Output of a DFT surrogate for possibly hypothetical materials (not first-principles results)

the (0001) hexagonal calcium zirconium nitride CaZr6N9 surface (P-62m) was studied in ML-r²SCAN, where its surface energy equals 1.0 J/m².
Within ML-r²SCAN, rhombohedral ordered Cd0.8Mg0.2O (R3m) is found to have a mean lattice thermal conductivity with one isotope of each element at 300 K by the Boltzmann equation in r2SCAN of 8 W/(m K).
(Ti0.67Hf0.33)O2 glass was studied in ML-r2SCAN+rVV10 (remark: a learned potential made the glass), where its density equals 5.9 g/cm³.
Zn(0001) on top of Ti2N(111) was studied in ML-r2SCAN+rVV10 (remark: this method failed a lab check), where its work of separation equals 2.1 J/m².